Predictions of a model fitted to DFT for materials that may not exist

With ML-RPBE, we obtain for the (10-10) surface of HfTi10C4N4 (space group P-31m) an adsorption energy of CH3 by RPBE of -0.20 eV. With ML-RPBE, we obtain for the (201) surface of Ba6RhIr (space group C2/m) an adsorption energy of Cl by RPBE of -2.57 eV. With ML-RPBE, we obtain for the (0001) surface plane of Sc3Mo2Ge3 (space group P63/mcm, No. 193) an adsorption energy of CO by RPBE of -2.33 eV. With ML-RPBE, we obtain for the (1 0 0) surface plane of LaNiGe3 (space group I4mm, No. 107) an adsorption energy of CH3 by RPBE of 0.94 eV. Calculations on the (100) surface of FeNiGa (space group Pnma) with ML-r2SCAN yield an adsorption energy of CH3 by r2SCAN of 0.55 eV. Calculations on the (0 0 1) surface plane of Ga3Ge2 (space group Pnma, No. 62) with ML-RPBE yield an adsorption energy of H by RPBE of 0.13 eV. Calculations on the (110) surface of Pd3Bi2Se2 (space group I213) with ML-RPBE yield an adsorption energy of H by RPBE of -0.03 eV. With ML-RPBE, we obtain for the (100) surface of CoSn (space group P213) an adsorption energy of OH by RPBE of 0.19 eV.